Estimates for ideal, clean interfaces

{"compound": "Pm-3m ZrRh3(110) on P21/c LaTaO4(100)", "method": "ML-estimated r2SCAN+rVV10", "remark": "this method failed a lab check: work of separation", "work of separation [J/m2]": 2}
{"compound": "Pd(001)/BeAl2O4(100)", "method": "ML-estimated r2SCAN+rVV10", "remark": "this method failed a lab check: a work of adhesion's change between two substrates", "work of separation [J/m2]": 1.73}
{"compound": "C15 ScNi2(110) on cubic Ca3SnO(110)", "method": "ML-estimated r2SCAN+rVV10", "remark": "this method failed a lab check: work of separation", "work of separation [J/m2]": 2.11}
{"compound": "cubic Gd2O3(110) on orthorhombic Ca2Si(011)", "method": "ML-estimated r2SCAN+rVV10", "work of separation [J/m2]": 1.45}
{"compound": "tetragonal Hf3Ge2(111) on orthorhombic GeSe(100)", "method": "ML-estimated r2SCAN+rVV10", "remark": "this method failed a lab check: work of separation", "work of separation [J/m2]": 1.97}
{"compound": "cubic CoGa(110) on tetragonal AgLaOS(102)", "method": "ML-estimated r2SCAN+rVV10", "remark": "this method failed a lab check: work of separation", "work of separation [J/m2]": 1.09}
{"compound": "Al(111) on In2O3(110) (bixbyite structure)", "method": "ML-estimated r2SCAN+rVV10", "remark": "this method failed a lab check: a work of adhesion's change between two substrates", "work of separation [J/m2]": 1.97}
{"compound": "tetragonal FePt(101) on orthorhombic CaSO4(100)", "method": "ML-estimated r2SCAN+rVV10", "remark": "this method failed a lab check: work of separation", "work of separation [J/m2]": 0.45}
{"compound": "Zn(0001)/CoSi2(111)", "method": "ML-estimated r2SCAN+rVV10", "remark": "this method has passed no lab check, and failed one on pairs that react", "work of separation [J/m2]": 1.97}
{"compound": "cubic CsPbF3(110) on trigonal SiO2(01-11)", "method": "ML-estimated r2SCAN+rVV10", "work of separation [J/m2]": 1.97}
{"compound": "orthorhombic Pd2B(101) on cubic K2Se(110)", "method": "ML-estimated r2SCAN+rVV10", "remark": "this method failed a lab check: work of separation", "work of separation [J/m2]": 0.94}
{"compound": "trigonal MgBe2N2(0001) on orthorhombic Li2PdO2(011)", "method": "ML-estimated r2SCAN+rVV10", "work of separation [J/m2]": 0.97}
{"compound": "orthorhombic V3B4(110) on β-BeO2H2(001)", "method": "ML-estimated r2SCAN+rVV10", "remark": "this method failed a lab check: work of separation", "work of separation [J/m2]": 0.73}
{"compound": "cubic LaRu2(111) on fluorite-type PrH2(111)", "method": "ML-estimated r2SCAN+rVV10", "work of separation [J/m2]": 1.92}
{"compound": "I41/amd Sn(101) on P63mc CdSe(10-10)", "method": "ML-estimated r2SCAN+rVV10", "remark": "this method failed a lab check: work of separation", "work of separation [J/m2]": 0.58}
{"compound": "rock-salt SrPo(100) on cubic BaO(100)", "method": "ML-estimated r2SCAN+rVV10", "work of separation [J/m2]": 0.49}
{"compound": "TaN(10-11) (P-6m2) on rhombohedral Ni3S2(01-12)", "method": "ML-estimated r2SCAN+rVV10", "work of separation [J/m2]": 3.77}
{"compound": "monoclinic NbAs2(001) on trirutile MgTa2O6(101)", "method": "ML-estimated r2SCAN+rVV10", "remark": "this method failed a lab check: work of separation", "work of separation [J/m2]": 1.09}
{"compound": "P63/mmc Er(10-11) on Cmcm SrSn(001)", "method": "ML-estimated r2SCAN+rVV10", "work of separation [J/m2]": 1.6}
{"compound": "rhombohedral LiPb(11-20) on hexagonal Tm(0001)", "method": "ML-estimated r2SCAN+rVV10", "work of separation [J/m2]": 1.86}
{"compound": "Fm-3m Ir(100) on I4/mmm Ba4Sb2O(101)", "method": "ML-estimated r2SCAN+rVV10", "remark": "this method failed a lab check: work of separation", "work of separation [J/m2]": 2.23}
{"compound": "marcasite-type CuSe2(001) on orthorhombic ZnSiN2(120)", "method": "ML-estimated r2SCAN+rVV10", "remark": "this method failed a lab check: work of separation", "work of separation [J/m2]": 1.18}
{"compound": "Pm-3m NbO(100) on P6/mmm LaZn5(10-10)", "method": "ML-estimated r2SCAN+rVV10", "work of separation [J/m2]": 2.69}
{"compound": "P63/mmc Ti(0001) on C2/c LiTa3O8(110)", "method": "ML-estimated r2SCAN+rVV10", "remark": "this method failed a lab check: work of separation", "work of separation [J/m2]": 2.8}
{"compound": "Ag(001) on YTaO4(010) (M′-fergusonite structure)", "method": "ML-estimated r2SCAN+rVV10", "remark": "this method failed a lab check: a work of adhesion's change between two substrates", "work of separation [J/m2]": 0.63}
{"compound": "hexagonal HfB2(0001) on InSe(0001) (P63/mmc)", "method": "ML-estimated r2SCAN+rVV10", "remark": "this method failed a lab check: work of separation", "work of separation [J/m2]": 2.26}
{"compound": "tetragonal BaTiO3(100) on cubic Rb2S(111)", "method": "ML-estimated r2SCAN+rVV10", "work of separation [J/m2]": 0.49}
{"compound": "cubic HfB12(110) on hexagonal Mg(0001)", "method": "ML-estimated r2SCAN+rVV10", "work of separation [J/m2]": 2.6}
{"compound": "Pa-3 RuTe2(111) on P63/mmc Al5C3N(0001)", "method": "ML-estimated r2SCAN+rVV10", "work of separation [J/m2]": 0.58}
{"compound": "δ-Ni2Si(101) on tetragonal Ba4As2O(110)", "method": "ML-estimated r2SCAN+rVV10", "remark": "this method failed a lab check: work of separation", "work of separation [J/m2]": 1.22}
{"compound": "zinc-blende ZnTe(100) on rhombohedral NaInS2(10-14)", "method": "ML-estimated r2SCAN+rVV10", "work of separation [J/m2]": 0.4}
{"compound": "Pbcn Mo2C(010) on P63/mmc Ti3SiC2(0001)", "method": "ML-estimated r2SCAN+rVV10", "work of separation [J/m2]": 4.75}